Estimates, from a fitted model

Reminder to self: ML-estimated energy gap of KBaB1.95Al3.05O9 = 5.60 eV.
Reminder to self: ML-estimated thermal conductivity κ of RbIn(SO$_4$)$_2$ = 2.76 W m⁻¹ K⁻¹.
Reminder to self: ML-estimated thermal conductivity κ of Sb$_4$Au$_{12}$S$_{13}$ = 0.195 W m⁻¹ K⁻¹.
Reminder to self: ML-estimated lattice thermal conductivity of LaAl$_2$Ir intermetallic = 3.3 W/(m K).
Reminder to self: ML-estimated linear thermal expansivity of Ir$_{0.52}$Rh$_{0.48}$ intermetallic (No. 225) = 8.9 10⁻⁶/K.
Reminder to self: ML-estimated refractive index n of Be$_2$CO$_4$ = 1.49.
Reminder to self: ML-estimated energy gap of potassium scandium sodium sulfide (K$_2$ScNaS$_4$) = 2.08 eV.
Reminder to self: ML-estimated energy of formation of gold silicide (AuSi$_3$) = -0.01 eV per atom.